formula  space group  case  theory  ionization energy [eV]
GdCuOTe  P4/nmm, tetragonal  (101)-oriented surface, from the bulk band edges  ML-HSE06  4.29
HfOTe  P4/nmm  (001) surface, from the bulk band edges  ML-HSE06  5.46